Estimates, from a fitted model

# ML-estimated bandgap [electron volts]; ML-estimated formation enthalpy [eV/atom]; ML-estimated Young's modulus [gigapascals]; ML-estimated average volume per atom [Å³]
Ga0.02TePb0.98: 0.33, -0.36, 59, 33.2
Ga0.15Al0.85P: 2.47, -0.76, 120, 20.4
TbZn3As3: 0.55, -0.65, 100, 21.1
C2/m NiPO3: 4.11, -1.98, 140, 10.89
SrK2GeS4: 3.76, -1.46, 35, 26.2
RbLa5S8: 2.72, -2.41, 77, 25.1
Sr2NdSbO6: 4.03, -2.96, 160, 14.63
Na2.1Li0.9N: 1.43, -0.13, 49, 16.43
Sn0.98Ge0.02S: 1.13, -0.52, 48, 24.4
LaNiAg3P2O5: 2.34, -1.80, 90, 13.98
Li6Hf2Co3Si9S28: 2.29, -1.05, 53, 20.4
SrFBi0.94V0.06S2: 0.90, -1.92, 67, 22.6
AgNa3Se2: 2.41, -0.99, 32, 25.7
K2Ba3MgGa12Se23: 2.68, -1.13, 46, 26.9
Ba2Ag2AsP0.2Sb0.8: 0.69, -0.83, 75, 28.6
Mn4.99Pd0.01O8: 1.40, -1.99, 160, 10.32